Estimates for ideal, clean interfaces

TlI(010)/hexagonal MoTe<sub>2</sub>(0001) interface by ML-r²SCAN+rVV10 => work of separation W<sub>sep</sub> 0.29 J/m2